| Compound | Space group | Theory | Shear modulus [GPa] |
|---|---|---|---|
| Y6GeAs2S3 | C2/m | ML-r2SCAN+rVV10 | 59 |